Ba$_3$In$_4$Ga$_2$As$_6$ (space group P2/m, No. 10) by ML-DFT-r2SCAN -> shear modulus 30.7 GPa
Sn–In–Ga–O glass (24.3 at.% Sn, 6 at.% In, 4.9 at.% Ga and 64.9 at.% O) by ML-r2SCAN+rVV10 (remark: a learned potential made the glass) -> formation energy -1.78 eV/atom
Si3N4 (space group P63/m), Mn on Si's site, in the growth that favours it most by ML-r2SCAN with HSE06 band edges (remark: further charges may be stable) -> formation energy with Fermi level in mid gap 1.99 eV
Ca2InGaSe5 (space group Cmc21), Br on Se's site by ML-r2SCAN+rVV10 with HSE06 band edges (remark: further charges may be stable) -> transition level above valence band (+1/0) 2.05 eV